Estimated by a model fitted to DFT

When a hexagonal WN (0001)/cubic ThN (100) junction is calculated with ML-estimated r2SCAN+rVV10, the work of separation per unit area is 4.83 J/m2.

When R-3 Mo3Te4(11-20) on I4/mmm In(001) is calculated with ML-estimated r2SCAN+rVV10, the work of separation per unit area is 0.99 J/m2.

When a La (111) coating on Si-terminated Ti3SiC2 (0001) (312 MAX structure) is calculated with ML-estimated r2SCAN+rVV10 (remark: this method has passed no lab check, and failed one on pairs that react), the interface separation energy is 3.31 J/m2.

We ran ML-estimated r2SCAN+rVV10 on a cubic BaMoO3 (110)/cubic BaZrO3 (110) junction (remark: this method failed a lab check: work of separation) and found that its work of separation per unit area is 3.1 J/m2.